Predictions of a model fitted to DFT for materials that may not exist (not first-principles results)

* Cr3In2O8 [P63mc], neutral V_Cr, Cr-rich chemical potentials: ML-r²SCAN+U change of net moment -5.5 μB
* Ni3Ru2 [Cmcm]: ML-r2SCAN formation energy with spin-orbit coupling 0.1 eV/atom